ML-r2SCAN meta-GGA gives Pd$_4$BaSi$_{12}$ [Im-3] a solar absorptance of an opaque sample of 35.2 %.
ML-r2SCAN+rVV10 gives Lu$_2$La$_4$O [I4/mmm] a solar absorptance of an opaque sample of 37.5 %.